Estimates for ideal, clean interfaces

crystal	theory	remark	work of separation [J/m²]
CuAu(101) on a LaScO3(010) (orthorhombic perovskite type) substrate	ML-r2SCAN+rVV10	this method failed a lab check: a work of adhesion's change between two substrates	1.2
cubic InP(110) with a cubic ZnSe(110) overlayer	ML-r2SCAN+rVV10	-	1.4
cubic ScF3(110) with a cubic SrTiO3(100) overlayer	ML-r2SCAN+rVV10	-	1
Pm-3m Ti3AlN(100) on I4/mmm NbGa3(112)	ML-r2SCAN+rVV10	-	2.8
cubic AgBr(100) with a trirutile ZnSb2O6(100) overlayer	ML-r2SCAN+rVV10	-	0.5
P6/mmm YGa2(0001) on P63/mmc Ti2GaC(0001)	ML-r2SCAN+rVV10	-	4
orthorhombic Co2Si(100) with a cubic Nb3Ge(100) overlayer	ML-r2SCAN+rVV10	-	5.5
hexagonal CdSe(10-10) with a body-centered tetragonal In(101) overlayer	ML-r2SCAN+rVV10	this method failed a lab check: work of separation	0.5
orthorhombic GeSe(001) with a hexagonal Nb3Te4(10-10) overlayer	ML-r2SCAN+rVV10	this method failed a lab check: work of separation	0.9
P-62m CaP(10-10) on Pnma MoO3(100)	ML-r2SCAN+rVV10	-	1.6
orthorhombic Sr2Ge(100) with an orthorhombic CrB(111) overlayer	ML-r2SCAN+rVV10	this method failed a lab check: work of separation	1.5
hexagonal GaN(11-20) with a monoclinic HfZrO4(102) [ferroelectric hafnia (210)] overlayer	ML-r2SCAN+rVV10	-	1.6